Surrogate-model predictions

Crystal	Functional	Remark	Interfacial work of separation [J m-2]
Ca-ended orthorhombic perovskite-structured CaSnO$_3$(010)/Mg(0001) interface	estimated r²SCAN+rVV10	this method failed a lab check: a work of adhesion's change between two substrates	1
V$_3$B$_2$(110) on top of TaS$_2$(0001)	estimated r²SCAN+rVV10	-	3.2
P63/mmc Ho(0001) on P-3m1 Co2AlSi2(0001)	estimated r²SCAN+rVV10	-	3.8
WSi$_2$(110) on top of MgAl$_2$O$_4$(111)	estimated r²SCAN+rVV10	this method failed a lab check: work of separation	2.3
bcc W(100) on top of rhombohedral MoS$_2$(0001)	estimated r²SCAN+rVV10	this method failed a lab check: work of separation	2
Fm-3m Ir(100) on Pm-3m HoHg(100)	estimated r²SCAN+rVV10	-	4.9
TaS$_2$(0001) on top of LaScO$_3$(001)	estimated r²SCAN+rVV10	this method failed a lab check: work of separation	0.7
V$_3$B$_2$(110) on top of SrN$_6$(011)	estimated r²SCAN+rVV10	this method failed a lab check: work of separation	3.9
Mo(100) on top of CaAg(010)	estimated r²SCAN+rVV10	-	2.1
RbSmS$_2$(10$\bar{1}$4) on top of AlSb(110)	estimated r²SCAN+rVV10	-	0.5
P63/mmc AuSn(10-11) on P63/mmc Os(0001)	estimated r²SCAN+rVV10	-	3
Rh(111) on top of Ge(100)	estimated r²SCAN+rVV10	this method failed a lab check: work of separation	3
ZnO(10$\bar{1}$0) on top of YVO$_4$(110)	estimated r²SCAN+rVV10	-	1
Pm-3m SrHg(111) on Pnma SrZnO2(001)	estimated r²SCAN+rVV10	this method failed a lab check: work of separation	1.3
Cmcm Zr3AlN(010) on I4/mmm K2UO4(001)	estimated r²SCAN+rVV10	this method failed a lab check: work of separation	1.7
Cu$_2$ZnSiS$_4$(010) on top of KYS$_2$(10$\bar{1}$4)	estimated r²SCAN+rVV10	-	0.4